formula; theory; remark; result
MgS(100)/cubic CdSe(110) heterostructure; ML-r²SCAN+rVV10 with HSE06 band edges; -; valence band offset (MgS relative to CdSe) -0.32 eV
Sc4C3(110)/AgCd2GaS4(100) heterostructure; ML-r²SCAN+rVV10 with HSE06 band edges; -; valence band offset (Sc4C3 relative to AgCd2GaS4) 2.05 eV
NaBr(110)/MgSiAs2(110) heterostructure, lattice match 2; ML-r²SCAN+rVV10 with HSE06 band edges; -; valence band offset (NaBr relative to MgSiAs2) -2.81 eV
SnO2(100)/BeS(110) heterostructure, lattice match 2; ML-r²SCAN+rVV10 with HSE06 band edges; -; valence band offset (SnO2 relative to BeS) -2.14 eV
Cu2GeSe3(010)/InN(11-20) heterostructure; ML-r²SCAN+rVV10 with HSE06 band edges; -; valence band offset (Cu2GeSe3 relative to InN) 1.06 eV
AlSb(110)/Ba2NF(10-14) heterostructure; ML-r²SCAN+rVV10 with HSE06 band edges; -; valence band offset (AlSb relative to Ba2NF) 0.50 eV
MnF2(100)/K2PtS2(001) heterostructure; ML-r²SCAN+rVV10 with HSE06 band edges; -; valence band offset (MnF2 relative to K2PtS2) -3.27 eV
ScN(100)/Si2CN4(100) heterostructure; ML-r²SCAN+rVV10 with HSE06 band edges; -; valence band offset (ScN relative to Si2CN4) 1.32 eV
R-3m Ba2NF(10-11) on P-3m1 MgBr2(0001); ML-r²SCAN+rVV10 with HSE06 band edges; -; valence band offset (Ba2NF relative to MgBr2) 4.79 eV
Fm-3m BaO(100) on Fm-3m Na2Te(110); ML-r²SCAN+rVV10 with HSE06 band edges; -; valence band offset (BaO relative to Na2Te) -0.42 eV
InGaO3(11-20)/SnO2(100) heterostructure; ML-r²SCAN+rVV10 with HSE06 band edges; -; valence band offset (InGaO3 relative to SnO2) 0.45 eV
Si3Ge(110) [diamond structure (100)]/MgSiAs2(110) heterostructure; ML-r²SCAN+rVV10 with HSE06 band edges; -; valence band offset (Si3Ge relative to MgSiAs2) 0.62 eV
BaO(100)/SiB3(010) heterostructure; ML-r²SCAN+rVV10 with HSE06 band edges; -; valence band offset (BaO relative to SiB3) -0.81 eV
Sc2S3(001)/KPrTe2(0001) heterostructure; ML-r²SCAN+rVV10 with HSE06 band edges; 4f levels left out; valence band offset (Sc2S3 relative to KPrTe2) -1.40 eV
Fm-3m LiF(100) on P63mc ZnO(10-10); ML-r²SCAN+rVV10 with HSE06 band edges; -; valence band offset (LiF relative to ZnO) -3.38 eV
SrMg2Sb2(0001)/rhombohedral Ga2O3(0001) heterostructure; ML-r²SCAN+rVV10 with HSE06 band edges; -; valence band offset (SrMg2Sb2 relative to Ga2O3) 3.87 eV
Dy2O3(110)/Ba2MgWO6(100) heterostructure; ML-r²SCAN+rVV10 with HSE06 band edges; 4f levels left out; valence band offset (Dy2O3 relative to Ba2MgWO6) 0.05 eV
hexagonal MoTe2(0001)/SiO2(001) [P41212] heterostructure; ML-r²SCAN+rVV10 with HSE06 band edges; -; valence band offset (MoTe2 relative to SiO2) 3.87 eV
LaBr3(10-10)/MgCl2(0001) heterostructure; ML-r²SCAN+rVV10 with HSE06 band edges; -; valence band offset (LaBr3 relative to MgCl2) 1.27 eV
Fm-3m KCl(100) on R-3m Bi2Te2Se(0001); ML-r²SCAN+rVV10 with HSE06 band edges; -; valence band offset (KCl relative to Bi2Te2Se) -2.01 eV
BaMg2P2(0001)/Si(110) heterostructure, lattice match 3; ML-r²SCAN+rVV10 with HSE06 band edges; -; valence band offset (BaMg2P2 relative to Si) -0.74 eV
MgB7(001)/K2SiF6(110) heterostructure; ML-r²SCAN+rVV10 with HSE06 band edges; -; valence band offset (MgB7 relative to K2SiF6) 6.08 eV
TmOI(001)/MgF2(110) heterostructure; ML-r²SCAN+rVV10 with HSE06 band edges; 4f levels left out; valence band offset (TmOI relative to MgF2) 4.96 eV
P63mc CdS(10-10) on C2/c ZrMo2O8(20-1), fit 2; ML-r²SCAN+rVV10 with HSE06 band edges; -; valence band offset (CdS relative to ZrMo2O8) 2.38 eV